Estimates, from a fitted model

# ML-estimated direct gap [eV]; ML-estimated thermal conductivity λ [W/(m K)]
Sr<sub>3</sub>Ag<sub>2</sub>Sn<sub>2</sub>Se<sub>8</sub>: 1.81 0.56
Sr<sub>2</sub>HN: 2.46 2.72
CrFe<sub>2</sub>O<sub>6</sub>: 1.76 5.4
MgFe<sub>2</sub>Se<sub>4</sub>: 0.86 2.66
NdPtO<sub>3</sub>: 1.15 4.09
SrTmAgSe3: 2.44 1.03
Mg4Sn5Se11: 1.50 1.34
C<sub>0.98</sub>N<sub>0.02</sub>: 4.14 457
HfS<sub>2.4</sub>Se<sub>0.6</sub>: 1.96 3.42
BiTePbBr<sub>3</sub>: 1.63 0.386
Al<sub>0.76</sub>Ga<sub>1.24</sub>O<sub>3</sub>: 6.27 9.4
CsMgSbO<sub>4</sub>: 4.87 2.15
K3Tl3BiPbCl11: 3.90 0.302
KNaS2: 2.68 1.24
YBaCo<sub>3.38</sub>Fe<sub>0.62</sub>O<sub>7</sub>: 1.92 2.76
Pb<sub>0.12</sub>Sr<sub>0.88</sub>Ti<sub>0.995</sub>Mn<sub>0.005</sub>O<sub>3</sub>: 3.53 4.93
GaBi<sub>2</sub>S<sub>2</sub>BrCl<sub>4</sub>: 2.60 0.62